Machine-learning estimates, not calculations

[surrogate r²SCAN+rVV10] P-3m1 Ag2F(10-10) on Fm-3m LaSb(100): ideal work of separation (W_sep) = 1.61 J/m^2
[surrogate r²SCAN+rVV10] hexagonal NbN(10-10) on Li2Se(110) (remark: this method failed a lab check: work of separation): ideal work of separation (W_sep) = 0.69 J/m^2
[surrogate r²SCAN+rVV10] Cr(100) on MgMoN2(0001) (remark: this method failed a lab check: work of separation): ideal work of separation (W_sep) = 1.44 J/m^2
[surrogate r²SCAN+rVV10] Pt(001) on Al-ended V2AlC(0001) (211 MAX structure) (remark: this method has passed no lab check, and failed one on pairs that react): separation work = 5.44 J/m^2
[surrogate r²SCAN+rVV10] Mn2Au(110) on CoSn2(100): ideal work of separation (W_sep) = 1.72 J/m^2
[surrogate r²SCAN+rVV10] I-4 Ti3Ge(101) on P63/mmc Ti2AlN(0001): ideal work of separation (W_sep) = 4.05 J/m^2
[surrogate r²SCAN+rVV10] AlGaN2(010) [wurtzite (10-10)] on KPrS2(0001): ideal work of separation (W_sep) = 0.42 J/m^2
[surrogate r²SCAN+rVV10] Nb6C5(110) on MnAs(10-11): ideal work of separation (W_sep) = 2.76 J/m^2
[surrogate r²SCAN+rVV10] Re(0001) on DyH2(111): ideal work of separation (W_sep) = 2.86 J/m^2
[surrogate r²SCAN+rVV10] CaZrO3(100) on Ge(110): ideal work of separation (W_sep) = 1.39 J/m^2
[surrogate r²SCAN+rVV10] P213 PdGa(111) on Fm-3m CeO2(111) (remark: this method failed a lab check: work of separation): ideal work of separation (W_sep) = 1.33 J/m^2
[surrogate r²SCAN+rVV10] Fm-3m PrH2(110) on Fdd2 Sr3As4(110) (remark: this method failed a lab check: work of separation): ideal work of separation (W_sep) = 1.09 J/m^2
[surrogate r²SCAN+rVV10] RuB2(001) on Nb4O5(100): ideal work of separation (W_sep) = 5.04 J/m^2
[surrogate r²SCAN+rVV10] SrTiO3(110) on AgScO2(01-12): ideal work of separation (W_sep) = 1.3 J/m^2
[surrogate r²SCAN+rVV10] P-6m2 TaN(10-10) on Pm-3m NdCd(111): ideal work of separation (W_sep) = 2.02 J/m^2
[surrogate r²SCAN+rVV10] In(101) on Pd3Sn(111): ideal work of separation (W_sep) = 2.15 J/m^2